# Predictions of a model fitted to DFT for known or invented materials

At the ML-r²SCAN level, a Re2Ca(10-10) slab (space group P63/mmc, No. 194) shows an E_surf of 1.58 J/m².

According to ML-r²SCAN, Sn2PtSc (space group Cm, No. 8) has a ρ(300 K) of 35.5 μΩ cm.

According to ML-r2SCAN+rVV10, amorphous tin indium hafnium gallium oxide (Sn0.31In0.25Hf0.23Ga0.21O1.77) (remark: a learned potential made the glass) has a density of 7.11 g/cm³.

At the ML-r²SCAN level, the (0001) surface of Na3Be2Zn4B6H33 (space group P3m1) shows an E_surf of 0.07 J/m².

According to ML-r²SCAN, Pd2Ga/CdTe(110) has a γ_int of 0.84 J/m².

According to an ML model of a dielectric-dependent hybrid+SOC, the junction between PbHf0.25Ti0.75O3 and CaSnO3, strained to BaTiO3 (001) (remark: this method failed a lab check) has a conduction band offset (CaSnO3 relative to PbHf0.25Ti0.75O3) of 0.56 eV.

At the ML model of a learned potential level, a-Se-Si-Sb (27 at.% Si and 4 at.% Sb, balance Se) shows a density of 3.32 g/cm³.

At the ML-r2SCAN+rVV10 level, a Mg2AuPr(111) slab (space group P4/nmm, No. 129) shows an E_surf of 1.08 J/m².